Compound  Symmetry  Theory  Remark  Result
SrSc2SiO6  C2/c  ML-r2SCAN shifted to the HSE06 gap  -  birefringence Δn at long wavelengths 0.058
a-Zn₃₀.₄Sc₁₀.₁Li₂.₈P₂.₈O₅₃.₉  -  ML-r2SCAN+rVV10  a learned potential made the glass  mean bond length ⟨d⟩ 1.990 Å
Ge₁₄H₁₅O₂₂S₄In₃  P-1, triclinic  ML-r2SCAN+rVV10 shifted to the HSE06 gap  -  predicted absorption onset relative to the band gap 0.118 eV
CsRb₂BO₃  Pmmn, orthorhombic  ML-r2SCAN shifted to the HSE06 gap  -  birefringence (λ = 589 nm) 0.039
Y3Rh2Mn  P4/mmm  ML-DFT-r2SCAN  -  negative of the ratio of the real to the imaginary part of the permittivity at 633 nm 0.35
Ta₃NbV₈  Immm, orthorhombic  ML-DFT-r2SCAN  -  wavelength at the reflectance minimum 502 nm
NbZnC  Pnnm  ML-DFT-r2SCAN  -  magnetic moment per atom 0.000 μB/atom
KAg4F5  C2/m  ML-DFT-r2SCAN  -  energy separation between the two highest valence bands 0.018 eV